# Output of a DFT surrogate

Q: What does ML-r2SCAN+rVV10 give for the interchange of one Au atom and one Cs atom in Cs₃AuI₂ [#164] (charge: 0)?
A: The energy cost of swapping two nearby atoms is 1.9 eV.

Task: estimate the ML-r2SCAN meta-GGA result for the interchange of one Mo atom and one Si atom in MoTcSi [#189] (charge: 0).
Answer: energy cost of swapping two nearby atoms 1.8 eV

Q: What does ML-r2SCAN meta-GGA give for the interchange of one Si atom and one Cr atom in Si₂CrGa [#225] (charge: 0)?
A: The energy cost of swapping two nearby atoms is 1.4 eV.

Q: What does ML-r2SCAN meta-GGA give for the interchange of one La atom and one Zn atom in La₂Zn [#62] (charge: 0)?
A: The energy cost of swapping two nearby atoms is 1.8 eV.

Task: estimate the ML-r2SCAN meta-GGA result for the interchange of one Li atom and one B atom in Li₂NiB₂C₅ [#6] (charge: 0).
Answer: energy cost of swapping two nearby atoms 2.8 eV

Task: estimate the ML-r2SCAN meta-GGA result for the interchange of one N atom and one Sc atom in Sc₃N [#148] (charge: 0).
Answer: energy cost of swapping two nearby atoms 8.0 eV

Q: What does ML-r2SCAN meta-GGA give for the interchange of one W atom and one Pd atom in WPd₂ [#71] (charge: 0)?
A: The energy cost of swapping two nearby atoms is 1.6 eV.

Task: estimate the ML-r2SCAN meta-GGA result for the interchange of one Fe atom and one Nb atom in Nb₄Fe₂O [#227] (charge: 0).
Answer: energy cost of swapping two nearby atoms 0.9 eV